Approximate values from a learned model for materials that may not exist (not calculations):

ML-r²SCAN gives GaV2TmO8 (Cc) an electron effective mass of 3.9 m0.
ML-r2SCAN+rVV10 gives AlSb3Te6 (P21/m) a hole effective mass mp* of 0.60 m0.
ML-r²SCAN predicts that W6Tc4CoHf4Y2 (P3m1) has an enthalpy of formation of -0.16 eV per atom.
ML-r2SCAN with HSE06 band edges predicts that nitrogen on the sulfur site in ordered Al0.5In1.5Te1.5SeS0.5 (I4_1md) (in the growth that favours it most) (remark: further charges may be stable) has a formation energy with the Fermi level at midgap of 2.55 eV.
ML-HSE06 gives Ga6W3C2 (R-3c) a predicted band gap of 0.00 eV.
ML-r²SCAN predicts that the (0001) surface of TiRh3Ir8 (P-3m1) has an electron work function of 5.38 eV.
ML-r2SCAN+rVV10 gives amorphous Zn73W19Ge8 oxide (remark: a learned potential made the glass) a Young modulus of 71 GPa.
ML-HSE06 gives magnesium on the lanthanum site in PtLa2BaO5 (P4/mbm) (remark: further charges may be stable) a (0/-) thermodynamic transition level above the valence band edge of 0.38 eV.
ML-r²SCAN gives the Ni(Mn) alloy at 650 K a segregation free energy at grain boundaries (ΔF_seg) of -0.21 eV.
ML-r2SCAN with HSE06's shift predicts that glassy (La2O3)0.429(HfO2)0.257(SiO2)0.257(BaO)0.057 (remark: a learned potential made the glass; this method failed a lab check) has a predicted optical band gap (Tauc) of 5.49 eV.
ML-r²SCAN gives IrSi64 (P-43m) a compression modulus of 98 GPa.
ML-HSE06 predicts that a (001)-oriented surface of B22P4S3 (C2/m) (from the bulk band edges) has an ionization potential (IP) of 6.66 eV.
ML-r²SCAN gives Sr2TlSbO6 (R-3) a predicted band gap of 1.34 eV.
an ML model of the study of adsorption in HSE06 (starting from r2SCAN's structures) gives the (21-31) surface of Ba2Si3Ni6Bi (P-6m2) a H adsorption energy (HSE06) of -0.66 eV.
ML-r2SCAN with HSE06 band edges predicts that germanium on the arsenic site in BeSiAsP (I2_12_12_1) (remark: further charges may be stable) has a (+/0) thermodynamic transition level above the valence band edge of 0.07 eV.
ML-r²SCAN gives c-BN(110) contacted by Pd2Si an interfacial energy γ of 4.04 J/m^2.